Estimates from a network trained on simulations for known or invented materials (not calculations)

Calculations on Y₅Si₃(101̄0) (P6₃/mcm) grown on YGa₂(0001) (P6/mmm) with ML-r2SCAN+rVV10 (remark: this method failed a lab check) yield a W_sep of 2.94 J/m².